Estimates from a network trained on simulations for materials that may not exist (not calculations)

Crystal & Space group & System & Theory & Remark & Result \\
\hline
Ta$_{5}$Co & P4/mmm & (001) face & ML-r2SCAN & - & γ$_{surf}$ 2.73 J m⁻² \\
amorphous Sm$_{0.6}$Zr$_{0.4}$O$_{1.7}$ on top of 4H-SiC & - & - & ML-r²SCAN with hybrid band edges & a learned potential made the glass; this method failed a lab check; 4f levels left out & electron injection barrier 0.11 eV \\
Nb (110) [Im-3m]/InSb (110) [F-43m] interface & - & - & ML-r²SCAN+rVV10 with HSE06 band edges & this method failed a lab check & Schottky barrier to the conduction band -0.31 eV \\
amorphous Ge$_{4}$Se$_{77}$Te$_{19}$ & - & - & ML-r²SCAN+rVV10 & a learned potential made the glass & ρ 4.58 g/cm3 \\
Cr3C2 & R-3m & - & ML-r2SCAN & - & bulk modulus 223 GPa \\
Si0.0625Ge0.9375/GaAs0.5Sb0.5 on Si0.3125Ge0.6875(001) & - & - & ML-HSE06 with spin–orbit coupling & this method failed a lab check & conduction band offset of GaAs$_{0.5}$Sb$_{0.5}$ with respect to Si$_{0.0625}$Ge$_{0.9375}$ 0.10 eV \\
Y$_{2}$Pd$_{3}$SnAl$_{2}$ & P3m1 & - & ML-r2SCAN & - & ħω_p 4.41 eV \\
Fe$_{12}$ZnAl$_{3}$ & Pmmm & - & ML-r2SCAN & - & ħω_p 4.54 eV \\
Hf & P6$_{3}$/mmc & dilute Ag impurity & ML-r2SCAN & - & E$_{sol}$ relative to the pure solute element 0.45 eV \\
ordered Ba$_{3}$Sb$_{1.5}$P$_{0.5}$ & P2$_{1}$/c & - & ML-HSE06+D3 & - & estimated electronic band gap 1.35 eV \\
amorphous 67.5SiO$_{2}$-16.6Y$_{2}$O$_{3}$-15.9Ta$_{2}$O$_{5}$ (mol%) & - & - & ML-r2SCAN & a learned potential made the glass & energy of formation (E$_{form}$) -3.13 eV/atom \\
Ag (111) on a MoC (10−11) (tungsten carbide type) substrate & - & - & ML-r²SCAN+rVV10 & this method failed a lab check & work of separation 2.33 J m⁻² \\
Nb3C & P-31m & (0001) surface & ML-r2SCAN & - & WF 4.59 eV \\
In$_{2}$Sn$_{2}$Se$_{7}$ & C2/m & antisite In on the Sn sublattice & ML-HSE06 & further charges may be stable & (0/−) thermodynamic transition level above the valence band edge 0.22 eV \\
C$_{3}$MnPt$_{8}$ & P4/nmm & - & ML-r2SCAN & - & shear modulus 76 GPa \\
LiCl·H$_{2}$O & Cmcm & H self-interstitial, under the most favorable growth conditions for the defect & ML-r²SCAN with HSE06 band edges & further charges may be stable & defect formation energy E^f for a mid-gap Fermi level 2.01 eV \\
SrO & Fm-3m & O migration by the vacancy mechanism, charge: -2, path: the easiest & ML-r²SCAN+U on a learned potential's paths & - & E$_{m}$ 1.69 eV \\
TbZn (110) [Pm-3m]/KZnF$_{3}$ (100) [Pm-3m] interface & - & - & ML-r²SCAN+rVV10 with HSE06 band edges & this method failed a lab check; 4f levels left out & Schottky barrier to the conduction band 1.09 eV \\
SnGeBr$_{2}$F$_{2}$ & P-1 & - & ML-r²SCAN+rVV10 & - & shear modulus 7.7 GPa \\
In0.3125Ga0.6875As/GaAs0.875P0.125 on AlP(110) & - & - & ML-HSE06 with spin–orbit coupling & this method failed a lab check & conduction band offset of GaAs$_{0.875}$P$_{0.125}$ with respect to In$_{0.3125}$Ga$_{0.6875}$As 0.41 eV \\
BaMgPt2O6 & P63/mcm & (0001) surface & ML-r2SCAN & - & ionisation energy 2.15 eV \\
amorphous As$_{23}$S$_{40}$Ge$_{37}$ & - & - & ML-r²SCAN+D3 & a learned potential made the glass & energy of formation (E$_{form}$) -0.10 eV/atom \\
PbHfO$_{3}$/PbTiO$_{3}$ heterostructure (substrate: SrTiO$_{3}$(001)) & - & - & an ML model of a dielectric-dependent hybrid with spin–orbit coupling & this method failed a lab check & conduction band offset of PbTiO$_{3}$ with respect to PbHfO$_{3}$ -0.49 eV \\
RaRu2O6 & P-31m & (11-20) surface, from the bulk band edges & ML-HSE06 & - & ionisation energy 6.36 eV \\